# Neural-network predictions for known or invented materials (not calculations)

ML-GGA-PBEsol predicts that the scandium manganese tantalum carbide ScMn$_2$TaC$_2$ [No. 194] has a K$_0$ of 215 GPa.
ML-r²SCAN gives Al8 Ga1 Pd2 Pt2 Sr3 [No. 14] a K$_0$ of 78 GPa.
ML-r²SCAN gives B1 Cd3 O7 Sb1 [No. 33] a K$_0$ of 132 GPa.
ML-r²SCAN gives the silver aluminum tin selenide AgAlSnSe$_4$ [No. 82] a K$_0$ of 32.2 GPa.
ML-r2SCAN+rVV10 gives Na3RhCl6 [P-31c] a K$_0$ of 22.6 GPa.
ML-r2SCAN+rVV10 predicts that the strontium aluminum silver antimonide Sr$_7$Al$_2$AgSb$_7$ [No. 194] has a K$_0$ of 39.6 GPa.
ML-r²SCAN predicts that Er2 Na3 Os1 Pd9 Sc1 [No. 8] has a K$_0$ of 84 GPa.
ML-r²SCAN predicts that In8 Lu7 Pd10 Sr6 Te2 [No. 44] has a K$_0$ of 63 GPa.
ML-r²SCAN predicts that Ce4MnFe2GaO12 [P21/c] has a K$_0$ of 177 GPa.
ML-r²SCAN predicts that the Ti-Ga-Pt compound Ti$_2$Ga$_5$Pt [No. 123] has a K$_0$ of 131 GPa.
ML-r2SCAN+rVV10 predicts that the bismuth copper oxide Bi$_6$Cu$_5$O$_{12}$ [No. 2] has a K$_0$ of 50.2 GPa.
ML-r²SCAN predicts that the Tm-Pd-Sn compound TmPdSn [No. 62] has a K$_0$ of 105 GPa.